rhombohedral Zr3PdS6 [R-3] by ML-r2SCAN -> elastic modulus c11 126 GPa
tetragonal ZnCrFe [I4mm] by ML-r2SCAN -> R(650 nm) 56.2 %